Estimates, from a fitted model

ML-estimated longitudinal sound velocity v_L [km/s]
tetragonal GaAgMg₂S₄ (I4̄2m) = 5.1
Cu₂.₈₉Ag₀.₁₁SbSe₄ = 3.92
Li₃GeSe₄ = 3.43
Mn₂Si₀.₃₉Sn₀.₁₅Al₀.₄₅Ga₀.₀₁ = 5.9
MoFeHf = 4.80
As4Ba4Hf = 3.36
Ho3AlCN = 5.5
hexagonal CuSrO (P6₃/mmc) = 5.00